Machine-learning estimates, not calculations

ML-estimated HSE06 run on 4H-SiC [P63mc], Ga on C's site next to Te on Si's site finished: binding energy (positive if they attract) (between neutral defects) = 2.31 eV